Estimates, from a fitted model

ML-estimated highest optical mode frequency [cm⁻¹]
ScVC2: 776
In2KPdRb (P-3m1): 199
S3O8: 1434
Ca3Ir2O7: 659
rhenium mononitride: 495
GdK3O8V2: 918
LiDyGaHg3: 250
LuAl6: 350
Cs2In2Br6 (I4/m): 195
Cr2PdC2 (P-3m1): 820
CsSbSi3O9: 1126
Ce4Ti3: 224
Cu3Br0.5N0.5O0.396: 750
manganese iron cyclotetraphosphate: 1255
Y2Se4O11: 901
LiMgMo2O8Rb: 974